LiCuInF6 (C2/c) by ML-r²SCAN+U => dE_g/dP -29 meV/GPa